Surrogate-model predictions

{"compound": "TiO2", "space_group": "I41/amd", "system": "interstitial manganese diffusion, anatase, doubly positive", "method": "surrogate r2SCAN meta-GGA", "migration barrier [eV]": 0.82}
{"compound": "SiC", "space_group": "P63mc", "system": "N migration by the interstitial mechanism, 4H, charge +2", "method": "estimated r2SCAN meta-GGA", "migration barrier [eV]": 2.15}
{"compound": "ZrO2", "space_group": "P42/nmc", "system": "vacancy-mediated aluminum diffusion on the zirconium sublattice, tetragonal, net charge -5", "method": "ML-predicted r2SCAN meta-GGA", "migration barrier [eV]": 2.65}
{"compound": "ZnS", "space_group": "F-43m", "system": "interstitial cobalt diffusion, zinc-blende, singly positive", "method": "ML-estimated r2SCAN meta-GGA", "migration barrier [eV]": 0.62}
{"compound": "Al2O3", "space_group": "R-3c", "system": "interstitial arsenic diffusion, corundum, singly positive", "method": "ML-HSE06 hybrid DFT", "migration barrier [eV]": 2.15}
{"compound": "SiO2", "space_group": "P3221", "system": "Br migration by the vacancy mechanism, α-quartz, on O's site, paired with a vacancy of O, charge +3", "method": "ML-estimated r2SCAN meta-GGA", "migration barrier [eV]": 3.62}
{"compound": "WS2", "space_group": "P63/mmc", "system": "interstitial gallium diffusion, bulk 2H, singly positive", "method": "estimated HSE06 hybrid DFT", "migration barrier [eV]": 1.31}
{"compound": "BAs", "space_group": "F-43m", "system": "vacancy-mediated tantalum diffusion on the boron sublattice, zinc-blende, doubly negative", "method": "ML-r2SCAN meta-GGA", "migration barrier [eV]": 3.5}
{"compound": "Ga2O3", "space_group": "C2/m", "system": "interstitial strontium diffusion, β-phase, doubly positive", "method": "surrogate HSE06 hybrid DFT", "migration barrier [eV]": 0.86}
{"compound": "BeO", "space_group": "P63mc", "system": "Y migration by the vacancy mechanism, wurtzite, on Be's site, paired with a vacancy of Be, charge -1", "method": "ML-r2SCAN meta-GGA", "migration barrier [eV]": 2.48}
{"compound": "LiTaO3", "space_group": "R3c", "system": "interstitial beryllium diffusion, rhombohedral, doubly positive", "method": "estimated HSE06 hybrid DFT", "migration barrier [eV]": 1.21}
{"compound": "Y3Al5O12", "space_group": "Ia-3d", "system": "interstitial vanadium diffusion, garnet, net charge 0", "method": "surrogate r2SCAN meta-GGA", "migration barrier [eV]": 0.77}
{"compound": "ZnTe", "space_group": "F-43m", "system": "interstitial nitrogen diffusion, zinc-blende, triply negative", "method": "surrogate r2SCAN meta-GGA", "migration barrier [eV]": 1.49}
{"compound": "YF3", "space_group": "Pnma", "system": "interstitial bromine diffusion, orthorhombic, singly positive", "method": "ML-HSE06 hybrid DFT", "migration barrier [eV]": 0.97}
{"compound": "CdTe", "space_group": "F-43m", "system": "In migration by the interstitial mechanism, zinc-blende, charge +1", "method": "ML-estimated HSE06 hybrid DFT", "migration barrier [eV]": 0.89}
{"compound": "GaP", "space_group": "F-43m", "system": "interstitial antimony diffusion, zinc-blende, singly negative", "method": "surrogate r2SCAN meta-GGA", "migration barrier [eV]": 0.89}
{"compound": "Co", "space_group": "P63/mmc", "system": "vacancy-mediated oxygen diffusion on the cobalt sublattice, hcp", "method": "estimated r2SCAN meta-GGA", "migration barrier [eV]": 0.76}
{"compound": "GaN", "space_group": "P63mc", "system": "interstitial manganese diffusion, wurtzite, singly positive", "method": "ML-r2SCAN meta-GGA", "migration barrier [eV]": 1.15}
{"compound": "HfO2", "space_group": "P21/c", "system": "Cu migration by the interstitial mechanism, monoclinic, charge -1", "method": "surrogate r2SCAN meta-GGA", "migration barrier [eV]": 1.97}
{"compound": "AlAs", "space_group": "F-43m", "system": "Ca migration by the vacancy mechanism, zinc-blende, on Al's site, paired with a vacancy of Al, charge -4", "method": "surrogate r2SCAN meta-GGA", "migration barrier [eV]": 2.14}
{"compound": "CoSi2", "space_group": "Fm-3m", "system": "Cu migration by the vacancy mechanism, fluorite-type, on Si's site, paired with a vacancy of Si", "method": "estimated r2SCAN meta-GGA", "migration barrier [eV]": 1.68}
{"compound": "Sc2O3", "space_group": "Ia-3", "system": "interstitial germanium diffusion, bixbyite, net charge 0", "method": "estimated HSE06 hybrid DFT", "migration barrier [eV]": 1.03}
{"compound": "CaF2", "space_group": "Fm-3m", "system": "vacancy-mediated tin diffusion on the calcium sublattice, fluorite-type, doubly negative", "method": "ML-estimated r2SCAN meta-GGA", "migration barrier [eV]": 2.06}
{"compound": "In2O3", "space_group": "Ia-3", "system": "H migration by the interstitial mechanism, bixbyite, charge +1", "method": "estimated HSE06 hybrid DFT", "migration barrier [eV]": 0.96}